Estimates, from a fitted model

For each compound: ML-estimated band gap [eV]; ML-estimated enthalpy of formation [eV/atom]
Ti2CdP2O10 = 3.31 -2.7
GaAs0.9Bi0.1 = 0.82 -0.36
AgAsPdSe2 = 0.72 -0.28
Ba4Ge3S8.9O0.1Cl2 = 2.94 -1.6
CsKSe = 2.90 -1.3
BaEu2S3 = 1.96 -2.5
CuRe1.99Mn0.01O8 = 2.41 -1.5
Tl0.9Rb0.1CdSb = 0.36 -0.11